Machine-learning estimates, not calculations

1. monoclinic Ga2O3, Ta on Ga's site next to a vacancy of Ga: estimated HSE06 fixed-charge binding energy (q = +1) 1.4 eV